Estimates, from a fitted model

# ML-estimated bandgap [eV]; ML-estimated heat of formation [eV/atom]
Gd4 Ge3 O6 S6 3.41 -2.28
NdBiPbO5 2.09 -1.98
Be0.9Zn0.1Cd3Te4 1.95 -0.47
Cs2Li2SnO4 4.14 -1.95
Gd1 O6 Y3 (#11) 5.52 -3.89
Pd₀.₉₅Rh₀.₀₅O 0.86 -0.64
K₀.₈Zn₁.₁₂Fe₀.₄₈Se₂ 1.62 -0.94
Ca2 Ga1 Gd1 Se5 2.31 -1.76